# Values estimated by a neural network for materials that may not exist (not calculations)

Compound; Space group; Theory; Solar absorptance αs (opaque) [%]
Hf3Nb12C10N5; P21/m; ML-r²SCAN; 40.5
AgGeTeSe; P4mm; ML-r²SCAN+rVV10; 51.1
Y9Hf10N20; P-3m1; ML-r²SCAN; 46.2
Ca3Ga; P63/mmc; ML-r²SCAN; 43.8
Cu3Ni3Pd2W2; P21/m; ML-r²SCAN; 36.4
Na4Li4GeAsRu2; Pbcm; ML-r²SCAN; 51.3
HfScSr2As4; P3m1; ML-r²SCAN+rVV10; 61.9
NiCo3Al4Mn4; P3m1; ML-r²SCAN; 46.3
LaPt3Ni4; R3; ML-r²SCAN; 36.8
Sc2SnBiP; P21/m; ML-r²SCAN+rVV10; 48.7
Ag2ZnAl; P4/mmm; ML-r²SCAN; 27.1
Pt3PdSc2; Pmm2; ML-r²SCAN; 43.4
GaLu3; Pm-3m; ML-r²SCAN; 40.4
Ba4Mg2B4As8Ir7W; I-4m2; ML-r²SCAN; 57.1
In2IrSr; Cmcm; ML-r²SCAN; 42.2
Pd5BiNbCa6; Pc; ML-r²SCAN; 45.3
In4Y3Ca; R-3m; ML-r²SCAN; 40.5
SrLa3Zn4Si4Ni8; P-6m2; ML-r²SCAN; 41.7
Mg9Sc13TiRh9; I4cm; ML-r²SCAN; 43.0
Cd2Au2In; C2/m; ML-r²SCAN; 19.6
AlMg2Si; Amm2; ML-r²SCAN; 41.6
Zr3In4Zn2; C2/m; ML-r²SCAN; 46.8
BaAl4Ga10Cu2Ag2; Pmm2; ML-r²SCAN; 23.9
GaZnAlCo; F-43m; ML-r²SCAN; 45.3